{"formula": "hexagonal TaFeZn4", "sg": "No. 186", "case": "(11-20) face", "xc": "ML-r2SCAN", "surface energy [J/m2]": 1.67}
{"formula": "YNH glass (atomic ratio Y:N:H = 78:7:15, ρ = 2.344 g/cm³)", "xc": "ML-r²SCAN+rVV10", "remark": "a learned potential made the glass", "formation energy [eV/atom]": -0.27}